Machine-learning estimates, not calculations

* β-Ga2O3, Al_Ga-Fe_Ga pair: ML-HSE06 binding energy for Al_Ga(0) + Fe_Ga(0) → Al_Ga–Fe_Ga(0) 0 eV